These calculated values have been blurred a little, so none is exact.

Q: What is the approximate DFT-r2SCAN binding energy of the solute-vacancy pair (positive when bound) for Re migration by the vacancy mechanism in Mo (Im-3m, bcc, on Mo's site, paired with a vacancy of Mo)? A: 0.2 eV.
The short answer is that the approximate r2SCAN+rVV10 with HSE06 band edges conduction band step from ZnS to SiO₂ for a P3₂21 SiO₂(101̄0)/F4̄3m ZnS(110) heterostructure is 2.31 eV.
Based on approximate DFT-HSE06, the three-dimensional migration energy for migration of the bromine interstitial in 3C-CSi (F4̄3m, 1+ charge state) (remark: r2SCAN's barrier changed by -0.31 eV from the smaller supercell to the larger, so it may not be converged in the cell's size; In r2SCAN a form with the displaced host atom further from the guest, or the host further rearranged, lies up to 0.4 eV below the lowest compact form) is estimated at 1.11 eV.
In the approximate HSE06 + SOC description of As substituting for Si in plane 4 (site 1, 4 Si neighbors) at the a-Mo₀.₃₃Si₀.₆₇/Si interface, sample 1, the n-SBH change is about -0.69 eV.
Within approximate DFT-HSE06, the metastable charge-state transition level (+2/+1) under the CBM for a complex of aluminum-site gallium and an oxygen vacancy defect in α-Al₂O₃ (R3̄c) comes to 4.92 eV.
